These calculated values have been blurred a little, so none is exact

formula, symmetry, case, functional, remark, result
monoclinic hafnia, "P2₁/c, No. 14", S_O–Lu_Hf center, approximate hybrid DFT (HSE06), the host may rearrange around Lu_Hf–S_O(+5); Lu_Hf–S_O(+5) may not be converged; a level of Lu_Hf–S_O may be missing, transition level above valence band (+5/+3) 0.63 eV
4H-silicon carbide, "P6₃mc, No. 186", Va_Si–S_C center, approximate hybrid DFT (HSE06), S_C–v_Si can rearrange into a lower defect, transition level above valence band (-1/-2) 2.07 eV
silicon, -, Va_Si–Al_Si center, approximate hybrid DFT (HSE06), -, transition level above valence band (+1/0) 0.05 eV